Approximate values from a learned model for possibly hypothetical materials (not first-principles results):

A substitutional N impurity at the O site in monoclinic Lu(SeO3)F in P21/m, No. 11 was studied in ML-r2SCAN with HSE06 band edges (remark: further charges may be stable), where its (0/-) thermodynamic transition level above the valence band edge equals 2.39 eV.
Within ML-DFT-r2SCAN, PtZr on amorphous HfO2 (remark: a learned potential made the glass; this method failed a lab check) is found to have a WF_eff of 3.64 eV.
hexagonal Rb3Ta3O6(AlO3)2 in P-62m, No. 189 was studied in ML-DFT-r2SCAN, where its effective mass of a hole (m*_h) equals 5.2 m_0.
Within ML-r2SCAN+rVV10 with HSE06 band edges, Tl(0001) on Al2O3(100) (β-gallia structure) is found to have an electron Schottky barrier of 2.12 eV.
Within ML-DFT-r2SCAN, tetragonal BaSm2NiO5 in P4/mbm, No. 127 (temperature: 300) is found to have a κ_L (avg., isotopically pure, 300 K, r2SCAN-BTE) of 3.08 W/(m K).
Within ML-DFT-PBEsol, tetragonal Fe8Cu in I4/mmm, No. 139 is found to have an electrical resistivity at 300 K of 10.7 μΩ-cm.
orthorhombic C5H6O3 in P212121, No. 19 was studied in ML-r2SCAN+rVV10, where its predicted energy band gap equals 4.56 eV.
The (12-1) surface of monoclinic Cs2ScHfO3N in P21/m, No. 11 (from the bulk band edges) was studied in ML-DFT-r2SCAN, where its valence band maximum below the vacuum level equals 3.28 eV.
Within ML-DFT-r2SCAN, the (10-12) surface of hexagonal TlTeIrO2 in P-6, No. 174 is found to have a work function of 4.57 eV.
cubic NaMnO3 in Im-3, No. 204 was studied in ML-r2SCAN+U, where its shear modulus G equals 72 GPa.
P4/nmm ZrS(001) on I4/mmm La2O2Te(103) was studied in ML-r2SCAN+rVV10 with HSE06 band edges (remark: this method failed a lab check), where its electron Schottky barrier equals 1.22 eV.
Within ML-r2SCAN+U, rhombohedral Cs2NaPu3O12 in R-3m, No. 166 is found to have an orientation-averaged linear expansion coefficient α(300 K) of 15.3 ppm/°C.
A substitutional Sn impurity at the Bi site in orthorhombic Ba2BiInSe5 in Cmc21, No. 36 was studied in ML-r2SCAN+rVV10 with HSE06 band edges (remark: further charges may be stable), where its (+/0) thermodynamic transition level above the valence band edge equals 0.93 eV.
ErPt3 on Si(111) was studied in ML-DFT-r2SCAN, where its interface energy E_int equals -0.27 J/m^2.
rhombohedral K3ThPu3S8 in R-3m, No. 166 was studied in ML-r2SCAN+rVV10, where its effective mass of a hole (m*_h) equals 8.9 m_0.
The (021) surface of orthorhombic RbNiUS3 in Cmcm, No. 63 was studied in ML-RPBE, where its energy of oxygen adsorption with the revised Perdew–Burke–Ernzerhof (RPBE) functional equals -0.22 eV.
Within ML-r2SCAN+rVV10 with HSE06 band edges, the V(110)/ML MoSi2N4 contact (remark: this method failed a lab check) is found to have an electron Schottky barrier of 0.06 eV.
Within an ML model of the study of a defect (r2SCAN, against HSE06's band edges), a vacancy on the Te sublattice in tetragonal Li2HgGeTe4 in I-42m, No. 121 (remark: further charges may be stable) is found to have a defect formation energy at mid-gap under the most favorable growth conditions of 1.47 eV.
Within ML-r2SCAN+rVV10, LaMg2(111) on SrSi6N8(100) (remark: this method failed a lab check) is found to have a work per unit area to separate the interface into two free surfaces of 2.66 J/m^2.
Within ML-DFT (LDA), the (01-11) surface of trigonal ZnTe2 in P-3m1, No. 164 is found to have a surface energy of 0.30 J/m^2.
Zn(0001) deposited on CaTiO3(001) was studied in ML-r2SCAN+rVV10 with HSE06 band edges, where its electron Schottky barrier equals 0.25 eV.
orthorhombic CaB4O7 (calcium tetraborate) in Cmcm, No. 63 was studied in ML-DFT-r2SCAN, where its κ_L (avg., isotopically pure, 300 K, r2SCAN-BTE) equals 14.5 W/(m K).
Within ML-DFT-HSE06, a substitutional P impurity at the S site in monoclinic Li2Rh2US6 in C2/m, No. 12 (remark: further charges may be stable) is found to have a (+/0) thermodynamic transition level above the valence band edge of 0.40 eV.
Within ML-DFT-r2SCAN, Sc as a dilute alloying solute in hexagonal Ga (elemental gallium) in P63/mmc, No. 194 is found to have a solution enthalpy referenced to the pure solute element of -1.33 eV.
amorphous Na17.1B11.4Sn8.8Ge6.6O56.2 was studied in ML-r2SCAN with HSE06's shift (remark: a learned potential made the glass; this method failed a lab check), where its predicted E_g (Tauc) equals 3.89 eV.
Within ML-r2SCAN+rVV10, MnTiS4 in P2/m is found to have a bulk modulus K of 37.2 GPa.
The (0001) surface of HfMnCr2Bi2O10 in R-3m (from the bulk band edges) was studied in ML-r2SCAN+U, where its valence band maximum below the vacuum level equals 4.41 eV.
an amorphous Lu0.8Hf0.2O1.6/GaN gate stack was studied in ML-r2SCAN with hybrid band edges (remark: a learned potential made the glass; this method failed a lab check), where its conduction band offset (Lu0.8Hf0.2O1.6 relative to GaN) equals 1.48 eV.
the GaS(0001)/Sc2O3(110) heterointerface was studied in ML-r2SCAN+rVV10 with HSE06 band edges, where its band offset VBM(GaS) − VBM(Sc2O3) equals 0.44 eV.
The (O_N + N_O) defect complex in cubic Ti4ON3 in Pm-3m, No. 221 (charge: 0) was studied in ML-DFT-r2SCAN, where its close anti-site pair energy equals -0.14 eV.
Within ML-r2SCAN+rVV10, triclinic Ge11H16Te5 in P-1, No. 2 is found to have an effective mass of a hole (m*_h) of 1.06 m_0.
Within ML-DFT-r2SCAN, the (110) surface of Ni2NbIn in Fm-3m is found to have a work function of 4.48 eV.